Estimates for ideal, clean interfaces

estimated r2SCAN+rVV10 run on P6422 TaSi2(0001) on P4/nmm LaCuOS(102) (remark: this method failed a lab check: work of separation) finished: interface separation energy = 1.68 J m⁻²
estimated r2SCAN+rVV10 run on Cmcm AgCuS(010) on P-4m2 InGaAs2(100) [zincblende (110)] finished: interface separation energy = 0.71 J m⁻²
estimated r2SCAN+rVV10 run on film of rhombohedral BiFeO3(11-20) on cubic CsCl(110) finished: interface separation energy = 0.6 J m⁻²
estimated r2SCAN+rVV10 run on film of orthorhombic Pd2B(010) on rhombohedral NaInS2(10-14) (remark: this method failed a lab check: work of separation) finished: interface separation energy = 1.02 J m⁻²
estimated r2SCAN+rVV10 run on film of rhombohedral NiBr2(0001) on tetragonal Sr4P2O(101) finished: interface separation energy = 0.48 J m⁻²
estimated r2SCAN+rVV10 run on R-3m RbLuS2(0001) on Fm-3m BaSe(100) finished: interface separation energy = 0.17 J m⁻²
estimated r2SCAN+rVV10 run on film of cubic NdHg(100) on rhombohedral LaCuO3(10-14) finished: interface separation energy = 5.4 J m⁻²
estimated r2SCAN+rVV10 run on film of tetragonal Hf3Ge2(110) on monoclinic LiTa3O8(110) (remark: this method failed a lab check: work of separation) finished: interface separation energy = 1.78 J m⁻²
estimated r2SCAN+rVV10 run on film of tetragonal TiAlN2(110) [rock salt (100)] on cubic Fe(110) finished: interface separation energy = 2.44 J m⁻²
estimated r2SCAN+rVV10 run on P6/mmm ZrB2(10-11) on Pm-3m Sr3BiN(110) (remark: this method failed a lab check: work of separation) finished: interface separation energy = 1.04 J m⁻²
estimated r2SCAN+rVV10 run on Au(111) coating on Pd2Si(0001) (remark: this method has passed no lab check, and failed one on pairs that react) finished: work of interfacial separation per unit area = 2.34 J m⁻²
estimated r2SCAN+rVV10 run on film of orthorhombic K2SO4(100) on rhombohedral GeSb2Te4(0001) finished: interface separation energy = 0.16 J m⁻²
estimated r2SCAN+rVV10 run on film of hexagonal Ti5Si3(10-10) on tetragonal InBi(102) finished: interface separation energy = 2.21 J m⁻²
estimated r2SCAN+rVV10 run on film of cubic Co2MnSi(110) on hexagonal Hf(10-11) finished: interface separation energy = 4.27 J m⁻²
estimated r2SCAN+rVV10 run on film of hexagonal Zr(10-11) on hexagonal HfB2(0001) finished: interface separation energy = 6.63 J m⁻²
estimated r2SCAN+rVV10 run on film of tetragonal HfH2(101) on monoclinic Cu6Sn5(001) finished: interface separation energy = 1.92 J m⁻²
estimated r2SCAN+rVV10 run on Fe(110) coating on CaCO3(10−14) (remark: this method failed a lab check: a work of adhesion's change between two substrates) finished: work of interfacial separation per unit area = 0.94 J m⁻²
estimated r2SCAN+rVV10 run on Ca(001) on LiGaO2(010) (β-NaFeO2 structure) (remark: this method failed a lab check: a work of adhesion's change between two substrates) finished: work of interfacial separation per unit area = 2.1 J m⁻²
estimated r2SCAN+rVV10 run on Cu(001) coating on Si2N2O(110) (remark: this method failed its lab check) finished: work of interfacial separation per unit area = 1.71 J m⁻²
estimated r2SCAN+rVV10 run on P-62m CaAgAs(0001) on Fm-3m Cs2SnCl6(111) finished: interface separation energy = 0.82 J m⁻²
estimated r2SCAN+rVV10 run on film of tetragonal RuO2(101) on rhombohedral Ca2PI(0001) (remark: this method failed a lab check: work of separation) finished: interface separation energy = 0.38 J m⁻²
estimated r2SCAN+rVV10 run on film of hexagonal AlN(0001)A on trigonal Hf2N2S(0001) finished: interface separation energy = 3.61 J m⁻²
estimated r2SCAN+rVV10 run on Pnma GeSe(001) on F-43m ZnS(110) finished: interface separation energy = 0.42 J m⁻²
estimated r2SCAN+rVV10 run on K(110) coating on CaWO4(112) (remark: this method failed a lab check: a work of adhesion's change between two substrates) finished: work of interfacial separation per unit area = 0.64 J m⁻²
estimated r2SCAN+rVV10 run on film of tetragonal TiAl3(001) on cubic Ta(100) finished: interface separation energy = 3.76 J m⁻²
estimated r2SCAN+rVV10 run on Fm-3m Au(100) on Cmcm Y3Ge4(001) finished: interface separation energy = 2.44 J m⁻²
estimated r2SCAN+rVV10 run on film of cubic Li(111) on orthorhombic Gd3NbO7(111) (remark: this method failed a lab check: work of separation) finished: interface separation energy = 1.84 J m⁻²
estimated r2SCAN+rVV10 run on Ag(001) coating on NiGe(210) (remark: this method has passed no lab check, and failed one on pairs that react) finished: work of interfacial separation per unit area = 1.88 J m⁻²
estimated r2SCAN+rVV10 run on film of cubic NbC(100) on hexagonal Mo2GaC(0001) finished: interface separation energy = 4.01 J m⁻²
estimated r2SCAN+rVV10 run on film of cubic LaRu2(111) on rhombohedral InSe(0001) (remark: this method failed a lab check: work of separation) finished: interface separation energy = 1.39 J m⁻²
estimated r2SCAN+rVV10 run on film of tetragonal TiAl3(001) on hexagonal AuSn(10-10) finished: interface separation energy = 2.36 J m⁻²
estimated r2SCAN+rVV10 run on I41/amd Sn(110) on Pmmn TaNi3(001) finished: interface separation energy = 2.97 J m⁻²